Estimated by a model fitted to DFT

crystal & theory & remark & work of separation [J/m²] \\
\hline
TiAl(101) bonded to HfSi$_2$(111) (C49 structure) & ML-predicted r2SCAN+rVV10 & this method has passed no lab check, and failed one on pairs that react & 3.2 \\